Machine-learning estimates, not calculations

| Crystal | Method | Remark | Work of separation W_sep [J/m^2] |
|---|---|---|---|
| Nb3Au (111)/VTc (111) stack | ML-predicted r²SCAN+rVV10 | - | 5.82 |
| Pt (100)/Co2MnGe (110) stack | ML-predicted r²SCAN+rVV10 | - | 4.66 |
| Pnma BaCeO3(001) on I-42d ZnSnSb2(110) | ML-predicted r²SCAN+rVV10 | - | 1.15 |
| PtGe2 (010)/KMgF3 (100) stack | ML-predicted r²SCAN+rVV10 | this method failed a lab check: work of separation | 0.27 |
| CaHCl (001)/La4Ti3O12 (10-14) stack | ML-predicted r²SCAN+rVV10 | - | 0.61 |
| Ti (0001) on TiAl-terminated Ti3AlN (111) | ML-predicted r²SCAN+rVV10 | this method has passed no lab check, and failed one on pairs that react | 4.35 |
| ThTe (110)/Ge (110) stack | ML-predicted r²SCAN+rVV10 | this method failed a lab check: work of separation | 2.04 |
| YNi2 (111)/RuP2 (001) stack | ML-predicted r²SCAN+rVV10 | this method failed a lab check: work of separation | 3.52 |
| Li (110) on O-terminated PtCoO2 (0001) | ML-predicted r²SCAN+rVV10 | this method has passed no lab check, and failed one on pairs that react | 5.16 |
| Fe3O4 (100)/HoRh (111) stack | ML-predicted r²SCAN+rVV10 | - | 2.94 |
| hexagonal Co (10-10)/Ta2Ni (211) stack | ML-predicted r²SCAN+rVV10 | - | 5.19 |
| ScSi (111)/CuGaSe2 (103) stack | ML-predicted r²SCAN+rVV10 | this method failed a lab check: work of separation | 1.6 |
| BeSe (100)/Bi12GeO20 (100) stack | ML-predicted r²SCAN+rVV10 | - | 1.55 |
| Be (0001) on Si-terminated Ti3SiC2 (0001) | ML-predicted r²SCAN+rVV10 | this method has passed no lab check, and failed one on pairs that react | 2.56 |
| Pnma FeB(110) on F-43m InP(100) | ML-predicted r²SCAN+rVV10 | this method failed a lab check: work of separation | 1.85 |
| InSe (0001) [P6_3/mmc]/BaTiSi3O9 (0001) stack | ML-predicted r²SCAN+rVV10 | - | 0.28 |